Machine-learning estimates for real and hypothetical materials (not first-principles results).

- non-crystalline C₀.₄Si₀.₃₆H₀.₂₄ (2.333 g/cc): ML-r2SCAN+rVV10 (remark: a learned potential made the glass) Young's modulus 186 GPa
- hexagonal CrSi₂ (101̄0) on orthorhombic CaB₂O₄ (101): ML-r2SCAN+rVV10 (remark: this method failed a lab check) work of separation 1.12 J/m²